# Values estimated by a neural network for real and hypothetical materials (not first-principles results)

Sb2MnO4 (P2_1/c, monoclinic)
functional: ML-r2SCAN+U
magnetic moment per atom: 0.000 Bohr magnetons per atom

Fe5SiSb2 (I4/mcm, tetragonal)
functional: ML-r²SCAN
magnetic moment per atom: 1.244 Bohr magnetons per atom

K2ScSbTe4 (P2/m, monoclinic)
functional: ML-vdW-DF3-opt2
magnetic moment per atom: 0.000 Bohr magnetons per atom

Y7Mn3Ge6Ir2 (I4/mcm, tetragonal)
functional: ML-r²SCAN
magnetic moment per atom: 0.001 Bohr magnetons per atom

Co2Ga3Ge (Pnma, orthorhombic)
functional: ML-r²SCAN
magnetic moment per atom: 0.001 Bohr magnetons per atom

GaF3 (P-62c, hexagonal)
functional: ML-r²SCAN
magnetic moment per atom: 0.000 Bohr magnetons per atom

Ru5Al2Si3 (Cmmm, orthorhombic)
functional: ML-r²SCAN
magnetic moment per atom: 0.000 Bohr magnetons per atom

CsHf5ThScInTe6 (R-3m)
functional: ML-r²SCAN
magnetic moment per atom: 0.000 Bohr magnetons per atom

NbAsO4 (P2_1/c, monoclinic)
functional: ML-r²SCAN
magnetic moment per atom: 0.000 Bohr magnetons per atom

Dy4AsS3 (Pm-3m, cubic)
functional: ML-r²SCAN
remark: 4f moments left out
magnetic moment per atom: 0.000 Bohr magnetons per atom

Mn2Ru4N (P-3m1, trigonal)
functional: ML-r²SCAN
magnetic moment per atom: 0.000 Bohr magnetons per atom

Nd4Al12Os3N (R-3m, rhombohedral)
functional: ML-r²SCAN
remark: 4f moments left out
magnetic moment per atom: 0.000 Bohr magnetons per atom